Estimates from a network trained on simulations for possibly hypothetical materials:

When monoclinic Gd₃Co₂VO₉ (C2/m) is calculated with ML-HSE06, the estimated minimum direct energy gap is 2.3 eV.
We ran ML-r2SCAN on monoclinic BaAgScSe₃ (P2₁/m) and found that its estimated minimum direct energy gap is 1.0 eV.
When C4H10MgCl4F6N2 (C2/c) is calculated with ML-r2SCAN+rVV10, the estimated minimum direct energy gap is 5.3 eV.
We ran ML-r2SCAN on rhombohedral LiCrSeO (R3m) and found that its estimated minimum direct energy gap is 1.8 eV.
We ran ML-HSE06 on tetragonal AlS (P4₂/mmc) and found that its estimated minimum direct energy gap is 2.5 eV.
We ran ML-HSE06 on Li11InHf6O24 (P1) and found that its estimated minimum direct energy gap is 5.1 eV.
When monoclinic GeS₂ (P2₁/c) is calculated with ML-r2SCAN+D4, the estimated minimum direct energy gap is 2.9 eV.
When beta-Cs₂SO₄ is calculated with ML-HSE06, the estimated minimum direct energy gap is 7.2 eV.
When monoclinic BaCa₅Sb₄ (C2/m) is calculated with ML-HSE06, the estimated minimum direct energy gap is 1.0 eV.
When rhombohedral CsLi₂LaI₆ (R3̄) is calculated with ML-r2SCAN+rVV10, the estimated minimum direct energy gap is 3.6 eV.
We ran ML-HSE06 on rhombohedral NiSiO₃ (R3̄) and found that its estimated minimum direct energy gap is 5.6 eV.
When monoclinic Ge₂₀Ru₁₁IrO₄₈ (Pm) is calculated with ML-HSE06, the estimated minimum direct energy gap is 1.3 eV.
We ran ML-HSE06 on CsNaY2O4 (Cmcm) and found that its estimated minimum direct energy gap is 5.0 eV.
We ran ML-HSE06 on triclinic C₁₁H₁₁NO₃ (P1̄) and found that its estimated minimum direct energy gap is 3.5 eV.
We ran ML-HSE06 on monoclinic Cs₂BeSiS₄ (C2/c) and found that its estimated minimum direct energy gap is 4.4 eV.
When monoclinic Mg₂LuO₃(O₂) (P2₁/c) is calculated with ML-r2SCAN, the estimated minimum direct energy gap is 2.7 eV.
We ran ML-HSE06 on rhombohedral Na₃MnB₃S₈ (R3̄m) and found that its estimated minimum direct energy gap is 1.3 eV.
When triclinic C₁₆F₁₃Cl₂P (P1̄) is calculated with ML-r2SCAN+rVV10, the estimated minimum direct energy gap is 3.2 eV.
When Sr2PtZr3O9 (P-3) is calculated with ML-HSE06, the estimated minimum direct energy gap is 3.6 eV.
We ran ML-HSE06 on NaTi2TlSb2O10 (P-1) and found that its estimated minimum direct energy gap is 4.0 eV.
We ran ML-r2SCAN+rVV10 on tetragonal Ag₂NpBr₈ (P4₁22) and found that its estimated minimum direct energy gap is 0.5 eV.
We ran ML-r2SCAN+rVV10 on orthorhombic TlCuGeTe₃ (P222₁) and found that its estimated minimum direct energy gap is 0.6 eV.
When Ba3Y2WO9 (Immm) is calculated with ML-HSE06, the estimated minimum direct energy gap is 3.8 eV.
When Rb2PbTe2 (Cmc21) is calculated with ML-HSE06, the estimated minimum direct energy gap is 1.8 eV.